Estimated by a model fitted to DFT

monoclinic HfO2 (space group P21/c), nearest-neighbor pair of an extra, interstitial Na atom and W at a Hf site by estimated HSE06 (remark: shallow levels aren't counted) → ε(+1/0) above the valence band maximum 4.52 eV